These calculated values have been blurred a little, so none is exact

The first-neighbour pair formed by the Ga-on-Si substitution and substitutional S on the O site in low quartz (SiO2) was studied in approximate HSE06, where its binding energy for Ga_Si(-1) + S_O(0) → Ga_Si–S_O(-1) equals 0.84 eV.
Within approximate HSE06, B on Ga's site next to a vacancy of Ga in wurtzite GaN (remark: B_Ga–v_Ga can rearrange into a lower defect) is found to have a binding energy (positive if they attract) (between neutral defects) of 0.76 eV.